Estimated by a model fitted to DFT

{"formula": "Sc2O3", "sg": "Ia-3", "case": "Mo migration by the interstitial mechanism, bixbyite, charge +6", "xc": "surrogate r²SCAN", "migration barrier [eV]": 2.29}
{"formula": "monoclinic HfO₂", "sg": "P2₁/c", "case": "(Cuᵢ + Cuᵢ) complex", "xc": "ML-predicted HSE", "remark": "shallow levels aren't counted", "transition level above valence band (+3/+2) [eV]": 2.18}
{"formula": "m-ZrO₂", "case": "(N_O + As_O) complex", "xc": "ML-estimated HSE", "remark": "shallow levels aren't counted", "transition level above valence band (+2/+1) [eV]": 2.71}
{"formula": "diamond cubic Si", "case": "(Li_Si + In_Si) complex", "xc": "estimated HSE", "binding energy (positive if they attract) (In_Si(0) + Li_Si(+1) → In_Si–Li_Si(+1)) [eV]": 1.74}
{"formula": "TiC", "sg": "Fm-3m", "case": "I migration by the vacancy mechanism, rock-salt, on Ti's site, paired with a vacancy of Ti", "xc": "ML-predicted r²SCAN", "migration barrier [eV]": 5.37}
{"formula": "Al2O3", "sg": "R-3c", "case": "Sc migration by the interstitial mechanism, corundum, charge +3", "xc": "ML-predicted r²SCAN", "migration barrier [eV]": 3.59}
{"formula": "tungstenite (WS₂)", "sg": "P6₃/mmc", "case": "(Oᵢ + V_W) complex", "xc": "ML-predicted HSE", "remark": "shallow levels aren't counted", "transition level above valence band (-1/-2) [eV]": 0.88}
{"formula": "diamond-cubic Ge", "sg": "Fd3̄m", "case": "(Sn_Ge + Be_Ge) complex", "xc": "ML-predicted HSE", "binding energy (positive if they attract) (Be_Ge(-2) + Sn_Ge(0) → Be_Ge–Sn_Ge(-2)) [eV]": 0.01}
{"formula": "4H-SiC", "sg": "P6₃mc", "case": "complex of a vanadium substitutional on silicon and a beryllium substitutional on carbon", "xc": "ML-estimated HSE", "remark": "shallow levels aren't counted", "transition level above valence band (+1/0) [eV]": 0.44}
{"formula": "wurtzite GaN", "sg": "P6₃mc", "case": "(Na_Ga + Mn_Ga) complex", "xc": "ML-predicted HSE", "binding energy (positive if they attract) (Mn_Ga(+1) + Na_Ga(0) → Mn_Ga–Na_Ga(+1)) [eV]": 1.35}
{"formula": "rutile GeO₂", "case": "(Na_Ge + Mg_Ge) complex", "xc": "estimated HSE", "remark": "shallow levels aren't counted", "transition level above valence band (-2/-3) [eV]": 1.92}
{"formula": "bixbyite In2O3", "sg": "Ia-3", "case": "Sc on In's site next to Se on O's site", "xc": "ML-HSE", "binding energy (positive if they attract) (Sc_In(0) + Se_O(+2) → Sc_In–Se_O(+2)) [eV]": 0.35}